Surrogate-model predictions

Task: estimate the estimated HSE06 result for Re substituting for Zr and B at a site normally held by Hf on neighbouring sites in HfZrO4 (Pc) (an ordered alloy).
Answer: binding energy at E_F = mid-gap 0.88 eV

Task: estimate the ML-predicted HSE06 result for the C_O-Ni_Zr pair in monoclinic ZrO2 (P21/c).
Answer: binding energy for C_O(-2) + Ni_Zr(-2) → C_O–Ni_Zr(-4) -0.55 eV